# Machine-learning estimates for known or invented materials

Q: What does ML-r²SCAN+rVV10 give for the NiF2(101)/BaSiO3(001) interface (remark: this method failed a lab check)?
A: The work of separation is 1.0 J/m².

Q: What does ML-r²SCAN+rVV10 give for the Li2Te(111)/AlInAs2(100) [zincblende (110)] interface (remark: this method failed a lab check)?
A: The work of separation is 0.4 J/m².

Task: estimate the ML-r²SCAN+rVV10 result for C2/c Nb2O5(100) on F-43m ZnSe(110) (remark: this method failed a lab check).
Answer: work of separation 0.3 J/m²

Q: What does ML-r²SCAN+rVV10 give for F-43m CdTe(110) on I4/mcm KInTe2(110) (remark: this method failed a lab check)?
A: The work of separation is 0.2 J/m².